Surrogate-model predictions

Formula  Symmetry  System  Theory  Remark  Result
monoclinic ZrO2  -  Be_Zr-Te_O complex  ML-predicted HSE06  -  binding energy for E_F pinned at the conduction band's bottom 1.75 eV
c-BN  -  Nb-on-B substitution with Nb occupying one B site as its nearest neighbour  estimated HSE06  shallow levels aren't counted  (+2/+1) level measured from the valence band maximum 2.84 eV
rhombohedral LaAlO3  -  nearest-neighbour configuration of an interstitial C atom and the Si-on-Al substitution  ML-estimated HSE06  shallow levels aren't counted  position of the +2/+1 level above the VBM 2.8 eV
sapphire (Al2O3)  -  complex of one Sn atom in place of a host Al atom and P substituting for O at nearest-neighbour separation  ML-predicted HSE06  shallow levels aren't counted  E_C − ε(+2/+1) 5.91 eV
hexagonal GaN  -  one S atom in place of a host N atom as a nearest neighbour of a vacancy left by a missing Ga atom  ML-estimated HSE06  -  binding energy in the neutral charge state 4.02 eV
bixbyite In2O3  Ia-3  Si_O-Ti_In pair  ML-estimated HSE06  -  binding energy for Si_O(+2) + Ti_In(+1) → Si_O–Ti_In(+3) 0.2 eV
GeO2  P42/mnm  vanadium migration by the interstitial mechanism, rutile, charge 0  ML-estimated r2SCAN  -  migration barrier 0.85 eV
Hf0.5Zr0.5O2 in hafnia's polar orthorhombic form, with Hf and Zr in alternate (001) planes  -  As on the Zr sublattice and Zn on the Hf sublattice on neighbouring sites  estimated HSE06  shallow levels aren't counted  -1/-3 level, VBM-referenced 3.73 eV
cuprite (Cu2O)  -  nearest-neighbour configuration of the Hf_Cu substitutional defect and the O monovacancy  surrogate HSE06  shallow levels aren't counted  E(0/-1) − E_VBM 1.89 eV
β-Ga2O3  C2/m  interstitial K atom immediately neighbouring the Nb-on-Ga substitution  ML-estimated HSE06  shallow levels aren't counted  transition level above valence band (+3/+2) 2.46 eV
bixbyite Y2O3  -  Ag on Y's site next to Cl on O's site  ML-HSE06  -  energy released by the reaction Ag_Y(+1) + Cl_O(+2) → Ag_Y–Cl_O(+3) 1.48 eV
orthorhombic Si2N2O  -  Ga_O-Mg_Si pair  surrogate HSE06  -  binding energy (positive if they attract) (Ga_O(+1) + Mg_Si(-2) → Ga_O–Mg_Si(-1)) 2.56 eV
monoclinic HfO2  -  1NN complex of Fe at an interstitial site with one Cr atom in an interstitial position  ML-predicted HSE06  -  binding energy with pair and constituents neutral 0.62 eV
cubic diamond (C)  -  single K interstitial in the first coordination shell of K at an interstitial site  ML-estimated HSE06  -  neutral binding energy 0.52 eV
SiC  -  S substituting Si and migrating via a Si vacancy carrying total charge +2, 3C  ML-HSE06  -  energy barrier for diffusion (excluding formation) 6.55 eV
ZnSe  F-43m  As migration by the interstitial mechanism, zinc-blende, charge +1  surrogate HSE06  -  hopping barrier for long-range diffusion 0.69 eV
hafnon, HfSiO4  -  substitutional Mg on the Si sublattice next to a F_i interstitial  estimated HSE06  -  pair binding energy (Mg_Si(+1) + F_i(+1) → Mg_Si–F_i(+2)) 1.23 eV
2H-MoS2  P63/mmc  nearest-neighbor pair of tungsten replacing a molybdenum atom and tungsten substituting for molybdenum  estimated HSE06  -  stabilization energy of the pair in W_Mo(0) + W_Mo(0) → W_Mo–W_Mo(0) -0.17 eV
β-Si3N4  -  As_N substitutional defect next to a single Mg atom replacing Si  estimated HSE06  -  binding energy (positive if they attract) (Fermi level at mid-gap) 0.04 eV
zinc-blende GaAs  -  Nb_Ga-Te_As complex  ML-HSE06  shallow levels aren't counted  position of the +2/+1 level above the VBM 0.2 eV
silicon  -  nearest-neighbor pair of a Li_i interstitial and an extra, interstitial Cl atom  ML-predicted HSE06  shallow levels aren't counted  (+1/0) level measured from the valence band maximum 0.82 eV
wurtzite AlN  -  complex of C on the N site and Fe on the Al site  ML-predicted HSE06  shallow levels aren't counted  ε(+4/+1) − E_V 0.56 eV
zinc-blende InP  -  interstitial F directly beside F at an interstitial site  estimated HSE06  shallow levels aren't counted  ε(0/-2) referenced to the valence band edge 0.92 eV
MgO  -  Ti on interstitial sites, q = 0, rock-salt  surrogate r2SCAN  -  migration energy 0.72 eV
ZnTe  F-43m  migration of interstitial Au, zinc-blende, charge +1  surrogate HSE06  -  rate-limiting migration barrier 0.39 eV
In0.5Ga0.5As, with In and Ga in alternate (001) planes (the real alloy is mostly random)  -  V_Ga defect next to Mg at a site normally held by In  estimated HSE06  -  binding energy (positive if they attract) (Fermi level at the valence band's top) 0.25 eV
zinc-blende GaSb  -  nearest-neighbor pair of Zr substituting for Ga and Si replacing a Sb atom  ML-predicted HSE06  -  binding energy (positive if they attract) (Fermi level at the valence band's top) 0.36 eV
α-quartz SiO2  P3221  nearest-neighbour configuration of C substituting for O and the Lu-on-Si substitution  surrogate HSE06  shallow levels aren't counted  transition level above valence band (+3/+1) 1.57 eV
hexagonal La2O3  -  Te substituting O and migrating via a O vacancy carrying total charge -2  estimated r2SCAN  -  hopping barrier for long-range diffusion 2.46 eV
fluorite CaF2  -  C replacing a F atom paired with Se substituting for F  surrogate HSE06  shallow levels aren't counted  ε(0/-1) above the valence band maximum 6 eV
zinc-blende CdTe  -  Zr in interstitial configuration with charge +1  estimated r2SCAN  -  migration barrier 1.29 eV
wurtzite ZnO  P63mc  Cd at a Zn site paired with Hf on the Zn site  surrogate HSE06  -  binding energy associated with Cd_Zn(0) + Hf_Zn(+2) → Cd_Zn–Hf_Zn(+2) 0.12 eV